Learned estimates of DFT results (not calculations):

Formula  Symmetry  System  Method  Remark  Result
Cu3AsP  No. 164  -  ML-r2SCAN+rVV10  -  predicted band gap 0.00 eV
β-(Al0.625Ga0.375)2O3/β-(Al0.375Ga0.625)2O3 interface, strained to β-Al1.25In0.25Ga0.5O3 (001)  -  -  an ML model of a dielectric-dependent hybrid + SOC  this method failed a lab check  conduction-band offset (β-Al0.75Ga1.25O3 minus β-Al1.25Ga0.75O3) -0.50 eV
La-Y-Fe compound La2YFe  No. 59  -  ML-DFT-r2SCAN  -  predicted band gap 0.00 eV
thallium molybdenum telluride TlMo3Te3  No. 176  (0001) surface plane  ML-DFT-r2SCAN  -  ΔE_H* (r2SCAN) 0.68 eV